Machine-learning estimates, not calculations

| Formula | System | Functional | Remark | Result |
|---|---|---|---|---|
| baddeleyite-type hafnium(IV) oxide | N_O–P_Hf complex | surrogate HSE06 | shallow levels aren't counted | E(3+/4+) - E_VBM 1.68 eV |
| zinc monoxide | Be_i–Cr_i complex | ML-HSE06 | shallow levels aren't counted | E(4+/5+) - E_VBM 0.02 eV |